Surrogate-model predictions

* monoclinic ZrO2 (P21/c), Ba_Zr-Y_Zr pair: surrogate HSE06 pair binding energy (Ba_Zr(0) + Y_Zr(-1) → Ba_Zr–Y_Zr(-1)) 0.31 eV
* MgO (Fm-3m), one B atom in place of a host Mg atom paired with Ca at a site normally held by Mg at nearest-neighbour distance: surrogate HSE06 complex binding energy, B_Mg(+1) + Ca_Mg(+1) → B_Mg–Ca_Mg(+2) 0.51 eV
* cubic BN, vacancy on the N site beside Sc replacing a B atom: ML-HSE06 binding energy (positive if they attract) (Sc_B(0) + v_N(-1) → Sc_B–v_N(-1)) 3.72 eV
* zinc-blende GaAs, Cl_As-Ga_As complex: ML-estimated HSE06 binding energy (positive if they attract) (Cl_As(+2) + Ga_As(-2) → Cl_As–Ga_As(0)) 1.23 eV
* polar orthorhombic HfO2, nearest-neighbour pair of the Mo_Hf substitutional defect and substitutional Mg on the Hf site: surrogate HSE06 (remark: shallow levels aren't counted) thermodynamic -1/-2 level above the valence band 3.64 eV
* β-Ga2O3, Fe_Ga-W_Ga pair: ML-predicted HSE06 (remark: shallow levels aren't counted) distance of the +3/+2 level below the conduction band 2.51 eV
* wurtzite GaN, first-neighbour pair formed by Cd occupying one Ga site and interstitial Cr: surrogate HSE06 binding energy (positive if they attract) (between neutral defects) 3.24 eV
* zinc-blende SiGe (F-43m), Se on Ge's site next to Sn on Ge's site, an ordered alloy: ML-HSE06 binding energy evaluated at mid-gap 0.05 eV
* WS2 (P63/mmc), interstitial As [-1], bulk 2H: ML-predicted r2SCAN migration barrier 0.99 eV
* sapphire (Al2O3), yttrium replacing an aluminum atom paired with zirconium at an aluminum site: ML-HSE06 pair binding energy (Y_Al(0) + Zr_Al(0) → Y_Al–Zr_Al(0)) 0.36 eV
* HfSiO4 (I41/amd), nearest-neighbour pair of Mg substituting for Hf and the Be interstitial: ML-predicted HSE06 (remark: shallow levels aren't counted) (+1/0) level measured from the valence band maximum 0.09 eV
* orthorhombic Si2N2O, single Si vacancy paired with one In atom in place of a host Si atom at nearest-neighbour distance: estimated HSE06 binding energy (positive if they attract) (In_Si(-1) + v_Si(-1) → In_Si–v_Si(-2)) 0.54 eV